Estimates, from a fitted model

# ML-estimated energy gap [eV]; ML-estimated thermal conductivity λ [W/(m K)]
La0.6Nd0.4AgZnAs2 | 0.40 1.26
zinc beryllium selenide (Zn₀.₈Be₀.₂Se) | 3.1 5.0
La₄GaSbS₉ (P4₁2₁2) | 2.2 0.85
K₂ZnGe₀.₄Si₁.₆Se₆ | 2.5 0.80
Hg3CdSe4 | 0.45 0.98
sodium gallium sulfide (NaGaS₂) | 3.6 3.50
CsReP₂O₉ | 2.2 2.55
hafnium tin oxide (Hf₀.₉₅Sn₀.₀₅O₂) | 5.7 6.3
Cs₀.₅Si₀.₇Ge₀.₃Pb₁.₇₅S₄ | 2.2 0.459
ZnGeAg₂Te₄ | 0.80 0.97
gadolinium yttrium titanium oxide (Gd₀.₆Y₁.₄TiO₅) (Pnma) | 3.9 2.18
manganese indium lead selenide (MnIn₂PbSe₅) | 1.4 0.82
cerium bromide (Ce₅Br₁₁) | 2.2 1.16
Al0.576Ga0.064In0.13B0.23N | 4.3 6.8
palladium nickel oxide (Pd₈.₃₂Ni₀.₆₈O₈) | 0.8 9.2
Ge₂La₂Te₅ | 0.50 0.74
PrLuS0.2Se2.8 | 1.6 0.96
platinum tin sulfide (Pt₀.₇₅Sn₀.₂₅S₂) | 1.1 18.7
SrB₂O₃F₂ | 8.4 4.46
Cs₂CdSi₃Se₈ (P2₁2₁2₁) | 2.8 0.55
copper mercury gallium selenide (CuHgGaSe₃) | 1.0 1.04
Al0.66Ga0.34P | 2.4 27.1
lithium indium gallium oxide (LiIn₀.₀₈Ga₀.₉₂O₂) | 5.1 10.1
Gd₄InSbS₉ | 2.1 0.71
silver chromium sulfide (Ag₂CrS₄) | 0.9 1.01
calcium selenide (Ca₃Se₄) | 1.9 1.70
RbSrAsS₄ | 2.9 1.08
palladium cobalt bromide (Pd₀.₉Co₀.₁Br₂) | 1.7 1.71
tantalum nickel oxide (Ta₇Ni₃O₁₉) | 3.5 4.49
LaO₀.₉₆S₀.₀₄Br | 5.2 2.75
Na4GaTe2Au3Se6 | 1.3 0.52
lithium lead bromide (Li₄PbBr₆) | 3.9 0.431